Neural-network predictions (not first-principles results)

| crystal | space group | functional | predicted minimum direct energy gap [eV] |
|---|---|---|---|
| triclinic lutetium scandium bismuth iodide (Lu₃ScBi₄I₂₄) | P1, No. 1 | ML-DFT-HSE06 | 3.14 |